Properties predicted by machine learning

Crystal  Space group  Theory  Conduction-band effective mass [m0]
rhombohedral magnesium hafnium tin oxide (Mg$_{2}$HfSnO$_{6}$)  R3, no. 146  ML-r2SCAN meta-GGA  0.44
BaSc2O6  Fddd  ML-r2SCAN meta-GGA  1.41
cubic barium neodymium iron oxide (Ba$_{2}$NdFeO$_{6}$)  Fm$\bar{3}$m, no. 225  ML-r2SCAN+U  1.05
rhombohedral NiTeO$_{3}$  R$\bar{3}$, no. 148  ML-r2SCAN+U  2.46
GdBi2Te4I  P4/mmm  ML-r2SCAN meta-GGA  0.212
monoclinic K$_{2}$SiSeS$_{2}$  C2/m, no. 12  ML-r2SCAN+rVV10  0.96
MnTa2O6Se  C2/c  ML-r2SCAN+U  2.41
V5Co3Cu2Pt3O26  Fmm2  ML-r2SCAN+U  7.3